Estimated by a model fitted to DFT

surrogate HSE06 gives B on Hf's site next to Li on Hf's site in HfO2 (Pca21) an association energy for (B_Hf–Li_Hf)⁻⁵ formed from B_Hf⁻² + Li_Hf⁻³ (energy released on pairing) of -0.42 eV.

ML-estimated HSE06 gives N on S's site next to interstitial Li in 2H-MoS2 (P63/mmc) an association energy for (N_S–Liᵢ)⁰ formed from N_S⁻¹ + Liᵢ⁺¹ (energy released on pairing) of 0.88 eV.

ML-HSE06 gives the complex formed by a substitutional oxygen impurity at the nitrogen site and a substitutional tellurium impurity at the nitrogen site in wurtzite GaN an association energy for (O_N–Te_N)⁰ formed from O_N⁺¹ + Te_N⁺¹ + 2 e⁻ (energy released on pairing) of -0.11 eV.

ML-predicted HSE06 predicts that the complex formed by a substitutional gallium impurity at the aluminum site and a substitutional zirconium impurity at the aluminum site in θ-Al₂O₃ (C2/m) has an association energy for (Ga_Al–Zr_Al)⁺¹ formed from Ga_Al⁰ + Zr_Al⁺¹ (energy released on pairing) of 0.02 eV.

ML-estimated HSE06 predicts that F on C's site next to S on C's site in 4H-SiC (P63mc) has an association energy for Fermi energy at the valence band edge (energy released on pairing) of -2.06 eV.

surrogate HSE06 predicts that the complex formed by potassium at an interstitial site and lithium at an interstitial site in alpha-quartz SiO₂ has an association energy for (Kᵢ–Liᵢ)⁰ formed from Kᵢ⁻¹ + Liᵢ⁺¹ (energy released on pairing) of 2.09 eV.

surrogate HSE06 gives N on O's site next to S on O's site in HfZrO4 (Pc) (an ordered alloy) an association energy for (N_O–S_O)⁻¹ formed from N_O⁻¹ + S_O⁰ (energy released on pairing) of 0.11 eV.

ML-predicted HSE06 predicts that P on Hf's site next to Zn on Si's site in HfSiO4 (I41/amd) has an association energy for (P_Hf–Zn_Si)⁻⁵ formed from P_Hf⁻³ + Zn_Si⁻² (energy released on pairing) of -1.41 eV.

ML-predicted HSE06 predicts that the complex formed by a substitutional aluminum impurity at the gallium site and a substitutional tin impurity at the gallium site in zinc blende GaAs (F4̄3m) has an association energy for Fermi energy at mid-gap (energy released on pairing) of -0.01 eV.

ML-HSE06 gives the complex formed by a substitutional gallium impurity at the cadmium site and oxygen at an interstitial site in zinc blende CdTe (F4̄3m) an association energy for (Ga_Cd–Oᵢ)⁺¹ formed from Ga_Cd⁺¹ + Oᵢ⁰ (energy released on pairing) of 0.2 eV.

estimated HSE06 gives Mg on Ge's site next to Sr on Ge's site in rutile GeO2 (P42/mnm) an association energy for neutral defects (energy released on pairing) of 2.2 eV.

ML-estimated HSE06 predicts that the complex formed by a substitutional tantalum impurity at the gallium site and hydrogen at an interstitial site in β-Ga₂O₃ has an association energy for Fermi energy at mid-gap (energy released on pairing) of -0.69 eV.

ML-HSE06 predicts that Ti on Mg's site next to interstitial K in MgO (Fm-3m) has an association energy for Fermi energy at the valence band edge (energy released on pairing) of -0.74 eV.

ML-estimated HSE06 gives the complex formed by a substitutional manganese impurity at the zinc site and a substitutional scandium impurity at the gallium site in InGaZnO₄ (indium gallium zinc oxide) (P2/m) (long-range-ordered alloy) an association energy for Fermi energy at the valence band edge (energy released on pairing) of -0.01 eV.

ML-estimated HSE06 gives the complex formed by a substitutional nitrogen impurity at the sulfur site and lithium at an interstitial site in 2H-WS₂ (P6₃/mmc) an association energy for (N_S–Liᵢ)⁰ formed from N_S⁻¹ + Liᵢ⁺¹ (energy released on pairing) of 0.92 eV.

surrogate HSE06 gives the complex formed by a substitutional aluminum impurity at the boron site and a substitutional oxygen impurity at the nitrogen site in hexagonal BN an association energy for neutral defects (energy released on pairing) of 2.38 eV.

ML-estimated HSE06 predicts that the complex formed by a substitutional magnesium impurity at the silicon site and antisite oxygen on the nitrogen sublattice in Si₂N₂O (Cmc2₁) has an association energy for (Mg_Si–O_N)⁰ formed from Mg_Si⁻¹ + O_N⁺¹ (energy released on pairing) of 2.19 eV.

surrogate HSE06 gives the complex formed by a substitutional iron impurity at the aluminum site and a missing aluminum atom in wurtzite AlN an association energy for Fermi energy at mid-gap (energy released on pairing) of 0.4 eV.

ML-predicted HSE06 predicts that the complex formed by a substitutional sulfur impurity at the oxygen site and chlorine at an interstitial site in zircon (ZrSiO₄) has an association energy for neutral defects (energy released on pairing) of 0.45 eV.

ML-HSE06 gives the complex formed by a substitutional carbon impurity at the zinc site and a substitutional silicon impurity at the zinc site in wurtzite ZnO an association energy for neutral defects (energy released on pairing) of 0.89 eV.

ML-estimated HSE06 gives S on O's site next to interstitial vanadium (V, which isn't a vacancy) in alpha-SnO (P4/nmm) an association energy for (S_O–vanadiumᵢ)⁺² formed from S_O⁰ + vanadiumᵢ⁺² (energy released on pairing) of 0.12 eV.

ML-HSE06 predicts that Mg on Sc's site next to interstitial Li in cubic Sc2O3 (Ia-3) has an association energy for Fermi energy at mid-gap (energy released on pairing) of 0.59 eV.

ML-predicted HSE06 gives the complex formed by a substitutional tungsten impurity at the zirconium site and manganese at an interstitial site in baddeleyite (ZrO₂) an association energy for (W_Zr–Mnᵢ)⁻³ formed from W_Zr⁻¹ + Mnᵢ⁻¹ + e⁻ (energy released on pairing) of 0.75 eV.

surrogate HSE06 gives the complex formed by a substitutional gallium impurity at the silicon site and a substitutional hafnium impurity at the silicon site in beta-Si₃N₄ an association energy for (Ga_Si–Hf_Si)⁰ formed from Ga_Si⁰ + Hf_Si⁰ (energy released on pairing) of 0.08 eV.